1. LaNbO2(SeO3)2 (P-1): ML-r2SCAN shifted to the HSE06 gap onset of direct absorption at 10 per μm 4.83 eV
2. Li2CdGeO4 (Pmn21): ML-HSE06 volume 11.6 Å³ per atom
3. ZrRhPdGa (No. 119): ML-r2SCAN rms Fermi velocity 3.62 ×10⁵ m/s
4. As2SeO2 (No. 166): ML-r2SCAN+rVV10 gap slope with pressure -83 meV/GPa